Neural-network predictions (not first-principles results):

1. La3Ta12P2Ir2Rh11 in R-3: ML-DFT-r2SCAN highest magnetic moment on any atom 0.149 Bohr magnetons
2. Zn4In4Cu4Sr in No. 139: ML-DFT-r2SCAN highest magnetic moment on any atom 0.163 Bohr magnetons
3. Tc5Cu9Zn2Se5O16 in No. 5: ML-r2SCAN+U highest magnetic moment on any atom 1.61 Bohr magnetons
4. CoS2O2N2 in No. 12: ML-DFT-r2SCAN highest magnetic moment on any atom 2.53 Bohr magnetons
5. CoTa3 in No. 223: ML-DFT-r2SCAN highest magnetic moment on any atom 1.13 Bohr magnetons
6. ScCoIn in P4/nmm: ML-DFT-r2SCAN highest magnetic moment on any atom 1.41 Bohr magnetons
7. Ta3Fe4O14 in No. 121: ML-r2SCAN+U highest magnetic moment on any atom 3.9 Bohr magnetons
8. RhNiTa in No. 1: ML-DFT-r2SCAN highest magnetic moment on any atom 0.292 Bohr magnetons
9. Pd5Cu2Fe3Al10 in No. 8: ML-DFT-r2SCAN highest magnetic moment on any atom 2.01 Bohr magnetons
10. Sr2SiSnRu2 in No. 25: ML-DFT-r2SCAN highest magnetic moment on any atom 0.151 Bohr magnetons
11. Ca3ZnFe4C10O30 in No. 1: ML-r2SCAN+U highest magnetic moment on any atom 4.1 Bohr magnetons
12. NbAlFeMo in P-4: ML-DFT-r2SCAN highest magnetic moment on any atom 2.26 Bohr magnetons
13. As3NiCu4 in No. 123: ML-DFT-r2SCAN highest magnetic moment on any atom 0.59 Bohr magnetons
14. MnNi4Li5O10 in No. 223: ML-r2SCAN+U highest magnetic moment on any atom 2.80 Bohr magnetons
15. Gd10C4Cl17 in No. 2: ML-r2SCAN+rVV10 highest magnetic moment on any atom 7.1 Bohr magnetons
16. ZrFeP2 in P21/m: ML-DFT-r2SCAN highest magnetic moment on any atom 1.79 Bohr magnetons